Estimates for ideal, clean interfaces

compound & functional & remark & work of separation [J/m²] \\
\hline
film of zinc indium selenide (001) on strontium titanate (100) & ML-r²SCAN+rVV10 & - & 1.02 \\
osmium(0001) deposited on Zr-terminated strontium zirconate (010) & ML-r²SCAN+rVV10 & this method failed a lab check: a work of adhesion's change between two substrates & 1.67 \\
film of strontium nitride bromide (10-14) on tetragonal lead titanate (100) & ML-r²SCAN+rVV10 & - & 2.69 \\
film of TmTl(110) on Pd16S7(110) & ML-r²SCAN+rVV10 & - & 3.16 \\
Pnma MoGe2(100) on Pm-3m YMg(100) & ML-r²SCAN+rVV10 & - & 3.07 \\
Immm RbO(011) on Immm Na2PtO2(001) & ML-r²SCAN+rVV10 & - & 0.63 \\
film of ditantalum nitride (0001) on HoTl(111) & ML-r²SCAN+rVV10 & - & 3.41 \\
film of magnesium(0001) on YCo5(11-21) & ML-r²SCAN+rVV10 & - & 2.67 \\
film of rhombohedral lanthanum aluminate (01-12) on bismuth metasilicate (110) & ML-r²SCAN+rVV10 & - & 1.62 \\
film of praseodymium scandate (100) on cubic hafnium oxide (110) & ML-r²SCAN+rVV10 & - & 1.97 \\
film of scandium monosilicide (010) on aluminum antimonide (110) & ML-r²SCAN+rVV10 & this method failed a lab check: work of separation & 1.16 \\
P-3m1 ZrS2(0001) on Fm-3m BaF2(111) & ML-r²SCAN+rVV10 & - & 0.25 \\
film of Sc5Ge3(10-10) on Ti3AlN(110) & ML-r²SCAN+rVV10 & - & 3.43 \\
film of titanium(10-10) on palladium monogermanide (101) & ML-r²SCAN+rVV10 & - & 3.8 \\
film of iron diarsenide (010) on zinc chloride (110) & ML-r²SCAN+rVV10 & - & 0.57 \\
film of palladium(110) on Ti3AlC(110) & ML-r²SCAN+rVV10 & - & 5.28 \\